Machine-learning estimates, not calculations

Q: What does ML-estimated HSE06 give for a nearest-neighbor pair of a vacancy on the Ga site and substitutional Se on the As sublattice in zinc-blende GaAs (remark: shallow levels aren't counted)?
A: The transition level for -1/-2 relative to the VBM is 0.45 eV.

Q: What does ML-estimated r2SCAN give for He on interstitial sites [+2] in β-Ga2O3?
A: The energy barrier for diffusion (excluding formation) is 0.77 eV.

Q: What does surrogate HSE06 give for one K atom in an interstitial position and one Co atom in an interstitial position on neighbouring sites in monoclinic HfO2 (remark: shallow levels aren't counted)?
A: The ε(+4/+3) measured down from the conduction band edge is 4.5 eV.

Q: What does ML-estimated HSE06 give for a Ta_Sc substitution next to an extra, interstitial manganese atom in bixbyite Sc2O3?
A: The binding energy (positive if they attract) (Ta_Sc(+2) + Mn_i(+3) → Ta_Sc–Mn_i(+5)) is -1.31 eV.

Q: What does surrogate HSE06 give for Hf on Y's site next to Nb on Y's site in C-type Y2O3 (remark: shallow levels aren't counted)?
A: The transition level for +3/+2 relative to the VBM is 3.31 eV.

Q: What does estimated HSE06 give for beryllium substituting for gallium next to a Ni_i interstitial in zinc-blende GaP (space group F-43m)?
A: The pair binding energy at total charge -1 is 0.25 eV.

Task: estimate the ML-predicted r2SCAN result for Ge atom at an interstitial site carrying total charge 0 in rhombohedral LiTaO3.
Answer: migration barrier 0.77 eV

Q: What does estimated HSE06 give for C interstitial with charge +4 in ZnSe (zinc-blende)?
A: The migration barrier is 1.64 eV.

Q: What does ML-estimated HSE06 give for the first-neighbour pair formed by the S vacancy and a single Na atom replacing W in 2H-WS2 (space group P63/mmc)?
A: The fixed-charge binding energy (q = -2) is 1.12 eV.

Q: What does surrogate r2SCAN give for Y_Si–V_Si pair, q = 0 in Si (diamond-cubic)?
A: The diffusion barrier is 2.71 eV.

Q: What does ML-predicted HSE06 give for an extra, interstitial C atom next to a Li interstitial in ZrSiO4 (space group I41/amd)?
A: The binding energy of the +2 complex is -0.08 eV.

Q: What does ML-estimated r2SCAN give for Fe(i)(+3) in SiC (4H)?
A: The migration barrier is 2.56 eV.